ML estimates for real and hypothetical materials (not simulated directly)

When Zr3SbN [#63] is calculated with ML-LDA, the bulk elastic modulus is 165 GPa. We ran ML-HSE06 on K2In4PtSe12 [#14] and found that its ε_inf is 6.64. When Cd2Ge2PtO8 [P-1] is calculated with ML-r2SCAN, the hole effective mass m_h* is 3.7 m₀. When the β-Ga2O3(001)/Hf5Sn3 interface is calculated with ML-r²SCAN with HSE06 band edges (remark: this method failed a lab check), the barrier height Φ_Bn is -0.06 eV. We ran ML-r2SCAN on Co on amorphous HfO2 with 7 O/nm² between them (remark: a learned potential made the glass; this method failed a lab check) and found that its EWF is 5.30 eV. When Ga(010)/TiO2-terminated cubic perovskite-type SrTiO3(001) is calculated with ML-r²SCAN+rVV10 (remark: this method failed a lab check), the interface separation energy is 0.86 J/m^2. We ran ML-r²SCAN+rVV10 on K6HgSe4(11-20) [#186] (from the bulk band edges) and found that its IP is 3.06 eV. When amorphous Co86Al14 oxide is calculated with ML-r²SCAN+rVV10 (remark: a learned potential made the glass), the formation energy is -1.83 eV per atom. We ran ML-HSE06 on chlorine substituting for sulfur (Cl_S) in strontium trisulfide [#113] (remark: further charges may be stable) and found that its (+/0) defect level above the top of the valence band is 0.69 eV. We ran ML-r2SCAN on Rh4NiAl5 [P4/mmm] and found that its ħω_p is 4.41 eV. When Mo on Nb's site in Nb2O5 [C2/c] is calculated with ML-r²SCAN with HSE06 band edges (remark: further charges may be stable), the (+/0) defect level above the top of the valence band is 3.15 eV. We ran ML-r2SCAN on calcium silicon nitride(102) [#14] (from the bulk band edges) and found that its IP is 4.05 eV. We ran ML-r²SCAN with HSE06 band edges on terbium substituting for hafnium (Tb_Hf) in hafnium oxide [#137] (in the growth that favours it most) (remark: further charges may be stable) and found that its defect formation energy at mid-gap is -0.40 eV. When the (0001) surface of BaMnPoO6 [P312] is calculated with ML-RPBE, the C adsorption energy (RPBE) is 3.79 eV. We ran ML-r2SCAN on a-Si0.61Al0.29Y0.1O1.225N0.387 (remark: a learned potential made the glass) and found that its formation energy is -2.54 eV per atom. We ran ML-r2SCAN on Rh3Pd7(10-1) [#12] and found that its work function φ is 4.84 eV.